# A fitted model's guesses for known or invented materials (not first-principles results)

With ML-r2SCAN+rVV10, we obtain for the (10-1) surface of Ba2SiTe2S2 in P21/m an ionisation energy of 4.24 eV. With ML-r2SCAN+D4, we obtain for the (0001) surface of Bi4P2Se3 in P-3m1 an ionisation energy of 5.93 eV.